{"compound": "GaGeO₄(CO₂)", "space_group": "Pmmn", "method": "ML-r²SCAN+rVV10", "predicted band gap [eV]": 1.44}
{"compound": "Sr4CoOs2O12", "space_group": "R-3m", "method": "ML-r²SCAN", "shear modulus [GPa]": 54}
{"compound": "Mg₆GaSi₂", "space_group": "P3̄m1", "system": "(101̄0) slab", "method": "an ML model of the study of adsorption in HSE06 (starting from r²SCAN's structures)", "adsorption energy of O by HSE06 [eV]": -1.37}
{"compound": "Si₀.₁₅₆₂₅Ge₀.₈₄₃₇₅–GaAs₀.₅Sb₀.₅ heterointerface grown on Si₀.₂₅Ge₀.₇₅(001)", "method": "ML-HSE06 + spin-orbit coupling", "remark": "this method failed a lab check", "electron barrier from the first layer into the second [eV]": 0.08}
{"compound": "single-layer MoS₂ contacted by Tl(0001)", "method": "ML-r²SCAN+rVV10", "unrelaxed work of separation [J/m²]": 0.50}
{"compound": "PbCdSi₂O₆", "space_group": "C2/c", "method": "ML-r²SCAN", "mean electron mass [m_e]": 1.02}
{"compound": "LaMg3In3Ni4", "space_group": "C2/m", "method": "ML-r²SCAN", "phonon-limited resistivity at 300 K [μΩ cm]": 26.3}
{"compound": "Rh₂ZrS₅", "space_group": "P3̄m1", "system": "antisite sulfur on the rhodium sublattice (SRh)", "method": "ML-HSE", "remark": "further charges may be stable", "transition level above valence band (0/-1) [eV]": 0.77}